These calculated values have been blurred a little, so none is exact

C in Fd-3m, nearest-neighbour configuration of P on the C sublattice and P substituting for C
functional: approximate HSE06
remark: P_C–P_C(-1) has rearranged away from the named sites; the host may rearrange around P_C–P_C(-1); P_C–P_C(-2) has rearranged away from the named sites; the host may rearrange around P_C–P_C(-2)
ε(-1/-2) referenced to the valence band edge: 4.76 eV

corundum (Al2O3), Zn_Al substitution beside a Ca atom occupying an Al site
functional: approximate HSE06
binding energy for Ca_Al(-1) + Zn_Al(-1) → Ca_Al–Zn_Al(-2): -0.64 eV

monoclinic ZrO2, F substituting for O and the N-on-O substitution side by side
functional: approximate HSE06
remark: F_O–N_O(+5) may not be converged
transition level for +5/+3 relative to the VBM: 1.05 eV

wurtzite AlN, Mn_int(+2), unpaired electrons: 5
functional: approximate HSE06
kinetic barrier to long-range diffusion (within the (0 0 1) plane): 1.42 eV

LaAlO3, Ag in interstitial configuration, q = +2, rhombohedral, unpaired electrons: 1
functional: approximate r2SCAN
migration barrier (in all three dimensions): 2.04 eV

alpha-quartz SiO2, P on Si's site next to a vacancy of O
functional: approximate HSE06
0/-1 thermodynamic level (from VBM): 6.4 eV

rock-salt MgO, diffusing Ni interstitials with charge +2, unpaired electrons: 2
functional: approximate r2SCAN
migration barrier (in all three dimensions): 0.03 eV

β-Ga2O3, F on O's site next to Sn on Ga's site
functional: approximate HSE06
pair binding energy for a Fermi level at the host's own trapped hole's level: -0.62 eV

3C-SiC, Se substituting Si and migrating via a Si vacancy in charge state +1, unpaired electrons: 1
functional: approximate HSE06
diffusion barrier (in all three dimensions): 6.19 eV

hafnon, HfSiO4, F on the O site next to P at a Si site
functional: approximate HSE06
thermodynamic charge transition level (+2/0) from the valence band: 3.57 eV

β-Si3N4, O at an interstitial site as a nearest neighbour of Mg substituting for Si
functional: approximate HSE06
remark: Mg_Si–O_i can rearrange into a lower defect
energy lowering upon pairing, Mg_Si(-1) + O_i(0) → Mg_Si–O_i(-1): 1.4 eV

BAs, interstitial Cl atoms, q = -1, zinc-blende
functional: approximate r2SCAN
energy barrier for diffusion (excluding formation) (in all three dimensions): 1.33 eV

bulk hexagonal BN, substitutional Mg on the B site in the first coordination shell of B substituting for N
functional: approximate HSE06
remark: B_N–Mg_B(+3) may not be converged; B_N(+1) may not be converged
association energy for B_N(+1) + Mg_B(+1) + h⁺ → B_N–Mg_B(+3): 8.02 eV

SnO in P4/nmm, Si migration by the interstitial mechanism, tetragonal, charge +2
functional: approximate HSE06
remark: r2SCAN's barrier changed by +0.76 eV from the smaller supercell to the larger, so it may not be converged in the cell's size; The r2SCAN search in 216 sites also met a path whose top is at only about 1.3 eV
migration enthalpy (within the (0 0 1) plane): 2.02 eV

fluorite CaF2, interstitial H atom adjacent to the La-on-Ca substitution
functional: approximate HSE06
remark: La_Ca–H_i(+2) is lower with its parts further apart
binding energy (Fermi level at the host's own trapped hole's level): -1.58 eV

HfZrO4 in Pc, nearest-neighbor pair of Y on the Zr site and an Y atom occupying a Zr site, an ordered alloy
functional: approximate HSE06
remark: the host may rearrange around Y_Zr–Y_Zr(+1); the host may rearrange around Y_Zr(+1)
energy lowering upon pairing, Y_Zr(0) + Y_Zr(+1) → Y_Zr–Y_Zr(+1): 0.69 eV

wurtzite GaN, nearest-neighbor pair of a F interstitial and interstitial F
functional: approximate HSE06
remark: the host may rearrange around F_i–F_i(+2); a lower state of F_i–F_i(+2) may be missing; F_i can rearrange into a lower defect
pair binding energy at total charge +2: 3.79 eV

bixbyite Sc2O3, -3 state of La(Sc) diffusing via V(Sc)
functional: approximate r2SCAN
migration barrier (in all three dimensions): 2.35 eV

zinc-blende GaP in F-43m, vacancy on the P site beside S in place of one P atom
functional: approximate HSE06
remark: S_P–v_P can rearrange into a lower defect; v_P can rearrange into a lower defect
binding energy at E_F = the valence band's top: -0.63 eV

c-In2O3, first-neighbour pair formed by substitutional Ti on the In site and an empty O lattice site
functional: approximate HSE06
binding energy of the pair in charge state +3: -0.3 eV

TiO2 in I41/amd, interstitial In with charge +3, anatase
functional: approximate r2SCAN
migration barrier (in all three dimensions): 0.54 eV

silicon, silver on the silicon site
functional: approximate HSE06
remark: at or just beyond a band edge in HSE06
E(+2/+1) − E_VBM: -0.4 eV

zinc-blende SiGe in F-43m, P substituting for Ge directly beside Sb substituting for Si, an ordered alloy
functional: approximate HSE06
complex binding energy for total charge 0: 0.62 eV

GaSb, diffusing Au interstitials carrying total charge +1, zinc-blende
functional: approximate r2SCAN
migration barrier (in all three dimensions): 0.42 eV

2H-WS2 in P63/mmc, complex of a Cl_S substitution and a H_i interstitial
functional: approximate HSE06
binding energy (positive if they attract) (Cl_S(0) + H_i(-1) → Cl_S–H_i(-1)): 0.56 eV

ZnSe in F-43m, migration of interstitial magnesium, zinc-blende, charge +2
functional: approximate HSE06
migration energy (in all three dimensions): 0.64 eV

Al in Fm-3m, Si hopping via vacancies, fcc, on Al's site, paired with a vacancy of Al
functional: approximate r2SCAN
migration barrier (in all three dimensions): 0.9 eV

bixbyite Y2O3, F_O-N_O complex
functional: approximate HSE06
fixed-charge binding energy (q = 0): 0.23 eV

HfO2 in Pca21, complex of substitutional N on the O site and the O vacancy at nearest-neighbour separation
functional: approximate HSE06
remark: the host may rearrange around N_O–v_O(+7); N_O–v_O(+7) may not be converged; N_O–v_O(+6) may not be converged; a level of N_O–v_O may be missing
location of ε(+7/+6) above the valence band edge: 0.55 eV

Nb, C_int, bcc
functional: approximate r2SCAN
energy barrier for diffusion (excluding formation) (in all three dimensions): 1.74 eV

ZnTe, C(i) [-2], zinc-blende
functional: approximate r2SCAN
migration barrier (in all three dimensions): 1.31 eV

zircon (ZrSiO4), V_O defect paired with the V_Zr defect at nearest-neighbour distance
functional: approximate HSE06
binding energy (attraction positive) for v_O(+2) + v_Zr(-2) → v_O–v_Zr(0): 2.87 eV